Estimates for ideal, clean interfaces

a film of TiSi2(010) [Fddd] on NbIr3(111) [Pm-3m] was studied in ML-r2SCAN+rVV10, where its work of separation equals 4.5 J/m2.
a film of LaRu2(100) [Fd-3m] on YIr2(100) [Fd-3m] was studied in ML-r2SCAN+rVV10, where its work of separation equals 4.36 J/m2.
a film of YSi2(10-10) [P6/mmm] on LaInO3(100) [Pnma] was studied in ML-r2SCAN+rVV10 (remark: this method failed a lab check: work of separation), where its work of separation equals 1.24 J/m2.
a film of ScNi2(111) [Fd-3m] on PaAs(100) [Fm-3m] was studied in ML-r2SCAN+rVV10, where its work of separation equals 3.22 J/m2.
Within ML-r2SCAN+rVV10, a film of TaN(10-11) [P-6m2] on Nb2B3(111) [Cmcm] is found to have a work of separation of 3.58 J/m2.
Within ML-r2SCAN+rVV10, Fd-3m LaRh2(100) on Fm-3m Pd(100) is found to have a work of separation of 3.87 J/m2.
Within ML-r2SCAN+rVV10, a film of Ag(100) [Fm-3m] on GdSb(100) [Fm-3m] is found to have a work of separation of 1.5 J/m2.
Ti(0001) bonded to Zr-terminated Zr2SnC(0001) (211 MAX type) was studied in ML-r2SCAN+rVV10 (remark: this method has passed no lab check, and failed one on pairs that react), where its work of separation equals 3.91 J/m2.
Cd(0001) bonded to La2SiO5(100) (X1 oxyorthosilicate type) was studied in ML-r2SCAN+rVV10 (remark: this method failed a lab check: a work of adhesion's change between two substrates), where its work of separation equals 0.69 J/m2.
a film of Ni3Se2(10-11) [R32] on CuFeO2(01-12) [R-3m] was studied in ML-r2SCAN+rVV10 (remark: this method failed a lab check: work of separation), where its work of separation equals 0.8 J/m2.
Within ML-r2SCAN+rVV10, a film of TaTe2(20-1) [C2/m] on ZrO2(101) [P42/nmc] (remark: this method failed a lab check: work of separation) is found to have a work of separation of 0.47 J/m2.
Within ML-r2SCAN+rVV10, I4/mcm V5Si3(110) on P42/mnm SnO2(100) (remark: this method failed a lab check: work of separation) is found to have a work of separation of 4.15 J/m2.